Surrogate-model predictions

GeO2, Ag_i, q = +2, α-quartz | surrogate r2SCAN | diffusion barrier 0.28 eV
zinc-blende GaP, vacant Ga site and Be on the Ga sublattice side by side | ML-HSE06 (remark: shallow levels aren't counted) | location of ε(-3/-4) above the valence band edge 1.72 eV
silicon, Co_i carrying total charge +2 | ML-predicted r2SCAN | diffusion barrier 0.67 eV
BN (space group F-43m), migration of interstitial Be, zinc-blende, charge +2 | ML-predicted r2SCAN | migration enthalpy 1.46 eV
Al2O3 (space group C2/m), +1 state of diffusing Co interstitials, θ-phase | surrogate r2SCAN | hopping barrier for long-range diffusion 0.3 eV
wurtzite GaN (space group P63mc), iron on the gallium site next to interstitial potassium | ML-HSE06 | binding energy (positive if they attract) (Fermi level at the conduction band's bottom) 0.8 eV
TiO2, Ta on interstitial sites in charge state +2, anatase | surrogate r2SCAN | migration barrier 1.54 eV
zincite (ZnO), nearest-neighbor pair of a Zn interstitial and interstitial Mn | ML-predicted HSE06 (remark: shallow levels aren't counted) | transition level above valence band (+2/+1) 2.1 eV
MgO (space group Fm-3m), nearest-neighbour configuration of a vacancy on the Mg sublattice and a single Mg vacancy | ML-HSE06 | fixed-charge binding energy for v_Mg(0) + v_Mg(0) → v_Mg–v_Mg(0) 1.71 eV
CdTe (space group F-43m), Pd on interstitial sites with charge +2, zinc-blende | ML-HSE06 | long-range migration barrier 0.58 eV
orthorhombic Si2N2O, vacancy of Si next to interstitial Cl | ML-predicted HSE06 | association energy for v_Si(-2) + Cl_i(0) → v_Si–Cl_i(-2) 3.9 eV
β-Ga2O3 (space group C2/m), As_Ga substitution paired with a Fe interstitial | surrogate HSE06 (remark: shallow levels aren't counted) | ε(+3/+2) above the valence band maximum 2.27 eV